Estimates, from a fitted model

For each compound: ML-estimated band gap E_g [electron volts]; ML-estimated bulk modulus B [GPa]
RbF0.8Br0.2 is 8.19 24.3
Li₃AsSe₄ is 1.84 27.1
Cu2NCl is 1.98 46.5
Ba₂RuO₂Cu₂Te₂ is 0.87 61
Gd₂W₃O₁₂ (gadolinium tungstate) is 4.44 73
ScSe2NCl4 (space group Pnma) is 2.79 12.9
Na₃GdSnSe₄ is 1.82 34.5
Li₂SmBr₅ is 4.70 22.6
NaSrBO₃ (sodium strontium orthoborate) (space group P6̄) is 5.76 74
CaInAlSe4 is 2.80 34.3
Sr2YTl4S7 is 1.92 37.9
Sr₀.₀₄Gd₂Cu₀.₉₆O₄ is 1.54 143
CsNdSe₂ is 2.95 36.4
InSI₀.₀₆Cl₀.₉₄ is 3.02 23.7
Cd0.89Mg0.11Te is 1.72 40.9
Mg₀.₄Hg₀.₆S (space group P3₂21) is 2.43 31.3
Ru₀.₉₈Br₀.₀₂S₁.₉₇ (space group Pa3̄) is 1.39 191
Sn₂Bi₂Te₂O₃ is 0.58 66
TeHg3ZnSeBr4 is 2.26 20.8
SrNa2SnO4 is 3.97 87
Sr0.04Pb0.96Se is 0.28 51
Pd0.75O0.25Cl2 is 1.33 20.5
CsGdLuAlS₅ is 3.13 43.5
Y₄In₆Ge₃Se₇S₂ is 1.08 42.1